According to ML-r2SCAN, Y2MgMo4Ge3 (P-4m2) has a bulk modulus of 131 GPa.

At the ML-r2SCAN level, SrGa (Pm3̄m, no. 221) shows a bulk modulus of 33.6 GPa.

According to ML-r2SCAN+D3, CuRhTe3 (P-6m2) has a bulk modulus of 75 GPa.

At the ML-r2SCAN level, Hf₃Ti₃CoAs₂ (P6̄2m, no. 189) shows a bulk modulus of 151 GPa.

At the ML-r2SCAN level, Bi₃Pd₇B₂ (R3̄m, no. 166) shows a bulk modulus of 119 GPa.

At the ML-r2SCAN level, Np₄P₃S (R3̄m, no. 166) shows a bulk modulus of 83 GPa.

At the ML-r2SCAN level, TiV₅Pt₂ (P4̄m2, no. 115) shows a bulk modulus of 208 GPa.

According to ML-r2SCAN, LaY₃Ag₂ (P4/mmm, no. 123) has a bulk modulus of 50.5 GPa.

At the ML-r2SCAN+rVV10 level, Rb₆Te₃PbS₁₄ (C2/m, no. 12) shows a bulk modulus of 20.5 GPa.

At the ML-r2SCAN level, Y₂CoPdGa (Imm2, no. 44) shows a bulk modulus of 93 GPa.

According to ML-r2SCAN, La₃Rh₂O₉ (P6₃/mmc, no. 194) has a bulk modulus of 138 GPa.

At the ML-PBEsol level, ScHfN (P4/nmm, no. 129) shows a bulk modulus of 147 GPa.

According to ML-r2SCAN, Ba4Cu3Ga (Pmm2) has a bulk modulus of 20.7 GPa.

According to ML-r2SCAN+rVV10, HgH₂₁C₂₀O₈ (R3, no. 146) has a bulk modulus of 14.0 GPa.

At the ML-r2SCAN level, ordered V₃Sn₀.₂₅Ge₀.₇₅ (Pmmm, no. 47) shows a bulk modulus of 173 GPa.

According to ML-r2SCAN+rVV10, CsRb3SeS3 (P2221) has a bulk modulus of 17.4 GPa.

According to ML-r2SCAN, Rb3IrH6 (P-3) has a bulk modulus of 17.8 GPa.

At the ML-r2SCAN level, Ag3Au4In2 (C2/m) shows a bulk modulus of 112 GPa.

At the ML-r2SCAN level, Sr₂Ir₄CuSi₃ (P4̄m2, no. 115) shows a bulk modulus of 152 GPa.

At the ML-r2SCAN level, CaFeCoB₂ (I4̄m2, no. 119) shows a bulk modulus of 96 GPa.

At the ML-r2SCAN+rVV10 level, La₃CSe₂ (C2/c, no. 15) shows a bulk modulus of 76 GPa.

At the ML-r2SCAN level, Sr₂Mn₃P₂O₂ (I4/mmm, no. 139) shows a bulk modulus of 77 GPa.

At the ML-r2SCAN level, VAs₆O₁₂ (R3̄, no. 148) shows a bulk modulus of 20.7 GPa.

According to ML-r2SCAN, LaZnO₂ (P2₁/m, no. 11) has a bulk modulus of 89 GPa.